Ge4 Mg1 S12 Sm2 (P-1, #2) | ML-r²SCAN and HSE06 | static dielectric constant κ: 11.0
As2 O7 Sr2 (Imma, #74) | ML-r²SCAN+rVV10 | G: 99 GPa
Au2 Pt1 Si4 (C2/m, #12) | ML-r2SCAN meta-GGA | ΔEf: -0.16 eV atom⁻¹
Al2O3 with a Sr3Si overlayer | ML-r2SCAN meta-GGA (remark: a learned potential made the glass; this method failed a lab check) | effective work function: 3.20 eV
Zr2WRe3 (P1), Zr and W on each other's sites, charge: 0 | ML-r2SCAN meta-GGA | energy cost of swapping two nearby atoms: 0.31 eV
As2 Cu1 Ti1 (P4/nmm, #129) | ML-r2SCAN meta-GGA | compression modulus: 122 GPa
(0 1 1) C3 Ta1 Ti3 surface (Cmcm, #63) | ML-r2SCAN meta-GGA | workfunction: 3.64 eV
corundum-type In2O3 (0001)–Na (110) interface | ML-r²SCAN+rVV10 with HSE06 band edges | barrier height ΦBn: -0.74 eV
Ge25Sb27Se48 glass | ML-r²SCAN+rVV10 (remark: a learned potential made the glass) | E-modulus: 24.8 GPa
V4In6Bi2Sb3Au40 (P-3m1) | ML-r2SCAN meta-GGA | mean linear CTE at 300 K: 17.0 ×10⁻⁶ K⁻¹
Ag1 F8 La2 Li1 (Pm, #6) | ML-HSE06 hybrid DFT | estimated VBM–CBM gap: 5.59 eV
Al1 In1 O6 Te1 (P312, #149) | ML-r2SCAN meta-GGA (remark: without LO-TO splitting) | ω_max(Γ): 759 cm-1
(1 0 0) Al1 Au4 Cu5 surface (P4/m, #83) | ML-r2SCAN meta-GGA | workfunction: 4.67 eV
O5 Se1 Sn1 (P4/n, #85) | ML-r²SCAN+U+rVV10 | estimated VBM–CBM gap: 2.61 eV
Ag5 Cu6 La4 Mg9 (C2/m, #12) | ML-r2SCAN meta-GGA | estimated VBM–CBM gap: 0.00 eV
Ag (111) on a PbTe (100) substrate | ML-r²SCAN+rVV10 (remark: this method failed a lab check) | ideal work of separation: 0.95 J m⁻²